Q: What does ML-r²SCAN give for the (302) surface of Bi2Te3 (space group Pnma)?
A: The surface energy γ is 0.17 J/m^2.

Task: estimate the ML-r2SCAN+rVV10 result for amorphous Si$_2$C$_{74}$H$_{24}$ (at.%, density 2.087 g/cm³) (remark: a learned potential made the glass).
Answer: formation energy per atom 0.34 eV/atom

Task: estimate the ML-r²SCAN result for K3AsNp2O9 (space group P-3m1).
Answer: electron effective mass 6.5 m₀

Task: estimate the ML-r²SCAN result for the V$_2$AlC/AlP (001) interface.
Answer: interface energy per unit area 0.95 J/m^2

Task: estimate the ML-HSE result for Al8Cu7O24(BO3)F (space group P1).
Answer: estimated band-gap energy 1.38 eV

Task: estimate the ML-r²SCAN result for cotunnite-type CaF$_2$(011).
Answer: E$_{vac}$ − E$_{VBM}$ 8.51 eV

Q: What does ML-r²SCAN give for U$_4$TaN$_5$ (space group Ibam)?
A: The intrinsic resistivity at 300 K is 57 uOhm cm.

Task: estimate the ML-r2SCAN, quasi-harmonic to first order result for InCa$_2$Si (space group P2$_1$/m).
Answer: r²SCAN orientation-averaged coefficient of linear thermal expansion at 300 K 15.1 10⁻⁶/K

Q: What does ML-r²SCAN give for Li$_3$Sc$_4$Zr$_4$N$_9$ (space group R$\bar{3}$m)?
A: The heat of formation is -1.82 eV/atom.

Q: What does ML-r2SCAN with HSE06 band edges give for the ZrPd$_3$/BP (001) interface (remark: this method failed a lab check)?
A: The n-type barrier height is 1.21 eV.

Task: estimate the ML-r2SCAN+rVV10 with HSE06 band edges result for an orthorhombic Fe$_3$C (110) contact to wurtzite-stannite Cu$_2$MgSiS$_4$ (110) (remark: this method failed a lab check).
Answer: n-type barrier height 1.82 eV

Task: estimate the ML-r²SCAN result for Zn$_4$Mo$_3$C (space group P6$_3$cm).
Answer: average linear thermal expansion coefficient at 300 K 9.4 10⁻⁶/K

Q: What does ML-HSE06 + spin-orbit coupling give for the interface of MgS with Al$_x$Ga$_{1-x}$As (x = 0.1875) grown on GaSb(001) (remark: this method failed a lab check)?
A: The conduction band discontinuity ΔE$_c$ (positive if higher in the second layer) is -0.85 eV.

Q: What does ML-r²SCAN give for amorphous Hf$_{53}$W$_{47}$ (remark: a learned potential made the glass)?
A: The formation energy per atom is 0.22 eV/atom.

Q: What does ML-HSE give for a vacant tungsten site (VW) in Cr$_2$W$_2$O$_9$ (space group Pmmn) (remark: further charges may be stable)?
A: The transition level ε(0/1-) measured from the VBM is 1.02 eV.

Task: estimate the ML-r²SCAN result for V$_5$Al$_3$ (space group P4/mmm).
Answer: Drude plasma frequency 2.67 eV

Task: estimate the ML-r²SCAN result for Cs2K3RbH6O6 (space group P1).
Answer: average linear thermal expansion coefficient at 300 K 31.7 10⁻⁶/K

Q: What does ML-r2SCAN+rVV10 give for Ca$_4$YSe$_5$ (space group I4/mmm)?
A: The estimated band-gap energy is 0.00 eV.

Q: What does ML-r2SCAN+rVV10 give for a neutral vacant sulfur site (VS) in Cd$_3$ZnS$_4$ (space group I$\bar{4}$2m) (S-rich)?
A: The defect formation enthalpy ΔH$_f$ is 3.01 eV.

Task: estimate the ML-r²SCAN result for LiAlAs$_2$O$_7$ (space group C2).
Answer: high-frequency dielectric constant 3.12

Q: What does ML-r2SCAN with HSE06 band edges give for Y2Au on AlGaN2(0001) (remark: this method failed a lab check)?
A: The n-type barrier height is 1.16 eV.

Q: What does ML-r²SCAN give for Hf$_3$CoAl$_2$C (space group Fd$\bar{3}$m)?
A: The intrinsic resistivity at 300 K is 100 uOhm cm.

Q: What does ML-r²SCAN give for Ba$_2$SrSbO$_6$ (space group Fm$\bar{3}$m)?
A: The heat of formation is -2.46 eV/atom.

Q: What does ML-r²SCAN give for CeIn (space group P6$_3$/mmc)?
A: The shear modulus of elasticity is 24.2 GPa.

Q: What does ML-r2SCAN+rVV10 give for amorphous Al$_{0.83}$Zr$_{0.17}$O$_{0.634}$N$_{0.634}$ (remark: a learned potential made the glass)?
A: The mass per unit volume is 3.64 g/cm³.

Q: What does ML-r2SCAN+rVV10 with HSE06 band edges give for a native sulfur interstitial ($\mathrm{S_{i}}$) in SnSiS$_3$ (space group P2$_1$/c) (optimal growth conditions for forming the defect) (remark: further charges may be stable)?
A: The E$_{form}$ (E$_F$ at midgap) is 1.23 eV.

Task: estimate the ML-r2SCAN+rVV10 result for amorphous 33.3K$_2$O·66.7SiO$_2$ (remark: a learned potential made the glass).
Answer: Young's modulus of elasticity 33.7 GPa

Q: What does ML-HSE06 + spin-orbit coupling give for the interface of InAs$_{1-x}$Sb$_x$ (x = 0.1875) with In$_{0.9375}$Al$_{0.0625}$As$_{0.25}$P$_{0.75}$ grown on InP(001) (remark: this method failed a lab check)?
A: The valence band discontinuity ΔE$_v$ (positive if higher in the first layer) is 0.74 eV.

Task: estimate the ML-r2SCAN+rVV10 result for Pm-3n Nb3Pt(111) on P63/mmc MoS2(0001) (remark: this method failed a lab check).
Answer: ideal work of separation 1.88 J/m^2

Task: estimate the ML model of a dielectric-dependent hybrid + spin-orbit coupling result for the interface of Y$_{0.5}$Bi$_{0.5}$Al$_{0.5}$Lu$_{0.5}$O$_3$ with K$_x$Ag$_{1-x}$NbO$_3$ (x = 0.5) grown on SrTiO$_3$(001) (remark: this method failed a lab check).
Answer: valence band discontinuity ΔE$_v$ (positive if higher in the first layer) 0.68 eV

Task: estimate the ML-r²SCAN result for Hf$_3$Ni$_4$Sb$_2$As$_2$ (space group I$\bar{4}$2m).
Answer: static relative permittivity 20.7

Task: estimate the ML-r2SCAN+U result for BaCr$_2$(As$_2$O$_7$)$_2$(0001) (space group P$\bar{3}$) (from the bulk band edges).
Answer: E$_{vac}$ − E$_{VBM}$ 5.42 eV